Task: estimate the ML-r2SCAN result for In2RhNi6 in Fmmm.
Answer: Drude plasma frequency 4.2 eV

Q: What does ML-r2SCAN give for tetragonal Th5B3 in I4/mcm?
A: The Drude plasma frequency is 3.3 eV.